Machine-learning estimates (not calculations):

According to ML-r²SCAN, ZrO2 with an AgCa metal gate, interfacial oxygen 7 nm⁻² (remark: a learned potential made the glass; this method failed a lab check) has a gate electrode EWF of 3.7 eV.